Na2CrN4    ML-estimated E_g    1.2 electron volts
The ML-estimated θ_D of hexagonal Ti2CdP (P6_3/mmc, no. 194) is of order 408 K.
The ML-estimated work function φ of Rb3AsSe3 is roughly 4.51 electronvolts.
AlCr (RT): ML-estimated tensile modulus = 180 gigapascals